Surrogate-model predictions

ML-estimated HSE06 gives a complex of an O antisite on the Zr site and a Nb-for-Zr substitution in baddeleyite (ZrO2) a pairing energy for Nb_Zr⁰ + O_Zr²⁻ -> (Nb_Zr–O_Zr)²⁻ (positive if bound) of 0.73 eV.
surrogate HSE06 predicts that a complex of an In-for-Sn substitution and a Ca-for-Sn substitution in tetragonal rutile SnO2 has a pairing energy for Ca_Sn⁰ + In_Sn⁰ -> (Ca_Sn–In_Sn)⁰ (positive if bound) of 0.95 eV.
ML-HSE06 gives Li on Zn's site next to interstitial Fe in InGaZnO4 in P2/m (an ordered alloy) a pairing energy for Li_Zn⁰ + Fe_i³⁺ -> (Li_Zn–Fe_i)³⁺ (positive if bound) of 1.81 eV.
ML-predicted HSE06 gives a complex of an interstitial Li atom and an Ag-for-Mo substitution in 2H-MoS2 in P6_3/mmc a pairing energy for Ag_Mo²⁻ + Li_i⁺ -> (Ag_Mo–Li_i)⁻ (positive if bound) of 1.03 eV.
ML-predicted HSE06 predicts that a complex of an O vacancy defect and an Y-for-Si substitution in HfSiO4 in I4_1/amd has a pairing energy for Y_Si⁻ + v_O⁻ -> (Y_Si–v_O)²⁻ (positive if bound) of 0.75 eV.
estimated HSE06 predicts that Nb on Mg's site next to a vacancy of O in MgO in Fm-3m has a pairing energy for Nb_Mg⁰ + v_O⁰ -> (Nb_Mg–v_O)⁰ (positive if bound) of 0.81 eV.
ML-HSE06 gives Mg on Zr's site next to interstitial Mn in HfZrO4 in Pc (an ordered alloy) a pairing energy for neutral pair from neutral constituents (positive if bound) of 5.76 eV.
ML-predicted HSE06 predicts that a complex of a Ti-for-Al substitution and a Cu-for-Al substitution in AlAs (aluminum arsenide) has a pairing energy for Cu_Al²⁻ + Ti_Al⁺ -> (Cu_Al–Ti_Al)⁻ (positive if bound) of 0.75 eV.
ML-HSE06 predicts that a complex of a C interstitial and a substitutional O impurity in diamond (C) has a pairing energy for neutral pair from neutral constituents (positive if bound) of 5.34 eV.
estimated HSE06 gives a complex of a Mn-for-Al substitution and a Mg-for-Al substitution in AlN (aluminum nitride) a pairing energy for neutral pair from neutral constituents (positive if bound) of 1.33 eV.
estimated HSE06 gives a complex of a Si-for-Hf substitution and a P-for-Hf substitution in HfO2 (hafnium oxide) in Pca2_1 a pairing energy for neutral pair from neutral constituents (positive if bound) of 0.74 eV.
ML-predicted HSE06 gives a complex of an interstitial H atom and an interstitial Cu atom in α-quartz SiO2 in P3_221 a pairing energy for n-type limit, EF = Ec (positive if bound) of -0.35 eV.
ML-HSE06 gives a complex of an interstitial H atom and a F-for-Te substitution in CdTe (cadmium telluride) a pairing energy for F_Te⁺ + H_i⁻ -> (F_Te–H_i)⁰ (positive if bound) of 1.44 eV.
ML-predicted HSE06 gives a complex of an interstitial Cu atom and a C-for-N substitution in GaN (gallium nitride) a pairing energy for neutral pair from neutral constituents (positive if bound) of 3.46 eV.
ML-estimated HSE06 predicts that a complex of an interstitial O atom and an interstitial Cu atom in Si has a pairing energy for neutral pair from neutral constituents (positive if bound) of 0.24 eV.
ML-estimated HSE06 gives Al on B's site next to K on B's site in h-BN in P63/mmc a pairing energy for Al_B⁰ + K_B⁻ -> (Al_B–K_B)⁻ (positive if bound) of 0.95 eV.
estimated HSE06 gives a complex of a Ta-for-La substitution and a Si-for-La substitution in A-La2O3 a pairing energy for neutral pair from neutral constituents (positive if bound) of 0.61 eV.
ML-predicted HSE06 predicts that Hf on In's site next to P on O's site in bixbyite In2O3 in Ia-3 has a pairing energy for n-type limit, EF = Ec (positive if bound) of 0.28 eV.
ML-estimated HSE06 gives a complex of an interstitial Cr atom and an interstitial Cr atom in zincblende SiGe in F-43m (an ordered alloy) a pairing energy for Cr_i⁺ + Cr_i⁺ -> (Cr_i–Cr_i)²⁺ (positive if bound) of 0.47 eV.
surrogate HSE06 predicts that a complex of an interstitial H atom and an Ag-for-C substitution in 3C-SiC in F-43m has a pairing energy for p-type limit, EF = Ev (positive if bound) of 0.41 eV.
surrogate HSE06 predicts that a complex of an interstitial Ni atom and an interstitial Li atom in ZnO (zinc oxide) has a pairing energy for Li_i⁺ + Ni_i²⁺ -> (Li_i–Ni_i)³⁺ (positive if bound) of -0.92 eV.
ML-predicted HSE06 gives a complex of a Zn-for-Ce substitution and a Zn-for-Ce substitution in cubic CeO2 a pairing energy for Zn_Ce²⁻ + Zn_Ce²⁻ -> (Zn_Ce–Zn_Ce)⁴⁻ (positive if bound) of -0.06 eV.
ML-estimated HSE06 predicts that a complex of a Si antisite on the N site and a Re-for-Si substitution in β-Si3N4 has a pairing energy for Re_Si⁺ + Si_N⁻ -> (Re_Si–Si_N)⁰ (positive if bound) of 2.72 eV.
ML-predicted HSE06 predicts that La on Al's site next to Nb on Al's site in alpha-Al2O3 in R-3c has a pairing energy for neutral pair from neutral constituents (positive if bound) of 0.35 eV.
surrogate HSE06 gives a complex of a W-for-B substitution and a Si-for-B substitution in zincblende BAs a pairing energy for Si_B⁺ + W_B⁺ -> (Si_B–W_B)²⁺ (positive if bound) of -0.26 eV.
ML-HSE06 predicts that Ga on Sc's site next to O on Sc's site in cubic Sc2O3 in Ia-3 has a pairing energy for Ga_Sc⁰ + O_Sc⁵⁻ -> (Ga_Sc–O_Sc)⁵⁻ (positive if bound) of 0.53 eV.
surrogate HSE06 gives Cd on Sr's site next to Ga on Sr's site in tetragonal SrTiO3 in I4/mcm a pairing energy for Cd_Sr⁰ + Ga_Sr⁻ -> (Cd_Sr–Ga_Sr)⁻ (positive if bound) of 0.01 eV.
estimated HSE06 gives K on Ga's site next to interstitial Li in zinc-blende GaAs in F-43m a pairing energy for neutral pair from neutral constituents (positive if bound) of 1.55 eV.
estimated HSE06 predicts that a complex of a Te-for-O substitution and a Li-for-Ti substitution in anatase (TiO2) has a pairing energy for Li_Ti³⁻ + Te_O²⁺ -> (Li_Ti–Te_O)⁻ (positive if bound) of 1.77 eV.
ML-predicted HSE06 gives Zn on La's site next to a vacancy of O in rhombohedral LaAlO3 in R-3c a pairing energy for Zn_La⁻ + v_O⁰ -> (Zn_La–v_O)⁻ (positive if bound) of 0.53 eV.
ML-predicted HSE06 gives Ca on Y's site next to interstitial Co in cubic Y2O3 in Ia-3 a pairing energy for Ca_Y⁻ + Co_i⁻ -> (Ca_Y–Co_i)²⁻ (positive if bound) of -0.11 eV.
surrogate HSE06 predicts that a complex of a Sc-for-Ga substitution and an O-for-P substitution in GaP (gallium phosphide) has a pairing energy for O_P⁺ + Sc_Ga⁰ -> (O_P–Sc_Ga)⁺ (positive if bound) of 0.74 eV.